## K$_{2}$NiBi$_{2}$ in Cmcm, no. 63
ML-r2SCAN+rVV10 results
shear modulus: 10.4 GPa

## amorphous Zn86Sn14 oxide
ML-r2SCAN+rVV10 results
remark: a learned potential made the glass
Young modulus: 99 GPa

## a-SiO$_{2}$/InO_x/a-HfO$_{2}$ (10.9×10¹⁴ In atoms/cm² in the interlayer)
ML-DFT-r2SCAN results
remark: a learned potential made the glass; this method failed a lab check; the HfO2 is largely crystalline
ΔVt: -0.168 V

## Y3Ir9Ga3Si2 in P-62m
ML-DFT-r2SCAN results
bulk elastic modulus: 211 GPa

## K(110) in contact with wurtzite-type GaN(11$\bar{2}$0)
ML-r2SCAN+rVV10 results
remark: this method failed a lab check
W$_{sep}$: 0.71 J/m2

## SnS monolayer supported on graphite
ML-r2SCAN+rVV10 results
unrelaxed work of separation W$_{sep}$: 0.31 J/m2

## aluminium selenide in Cc, no. 9, Be-for-Al substitution
ML-r2SCAN with HSE06 band edges results
remark: further charges may be stable
acceptor level (0/−1) above E$_{v}$: 0.73 eV

## B2FeGa in P4/mmm
ML-DFT-r2SCAN results
ω$_{p}$: 3.36 eV